According to ML-r²SCAN, amorphous Si85La15 oxynitride with 36% N (remark: a learned potential made the glass) has a predicted gap with tail states of 3.32 eV.
According to ML-HSE, glassy SiSrOxNy (Si:Sr = 56:44, O:N = 65:35) (remark: a learned potential made the glass) has a predicted gap with tail states of 3.87 eV.